# Approximate values from a learned model for known or invented materials (not simulated directly)

When the Mg-terminated cubic perovskite-structured KMgF$_{3}$(001)–Pd(001) interface is calculated with ML-r²SCAN+rVV10 with HSE06 band edges, the Schottky barrier to the conduction band is 5.1 eV.
We ran ML-r2SCAN on a Re$_{3}$Y/HfO$_{2}$ gate stack (remark: a learned potential made the glass; this method failed a lab check) and found that its effective work function (EWF) is 3.4 eV.